Estimated by a model fitted to DFT

Formula & Space group & System & Method & Remark & Result \\
\hline
InGaZnO$_{4}$ (IGZO) & P2/m, #10 & Zr–N complex (ZrIn–NO), ordered mixed crystal & ML-HSE06 hybrid DFT & shallow levels aren't counted & (+/0) thermodynamic transition level above the valence band edge 1.43 eV \\
Si (silicon) & - & Cu–Pt complex (Cu$_\text{i}$–Pt$_\text{Si}$) & surrogate HSE06 hybrid DFT & - & pairing energy for n-type limit, E$_{F}$ = E$_{c}$ (> 0 is attractive) 1.05 eV \\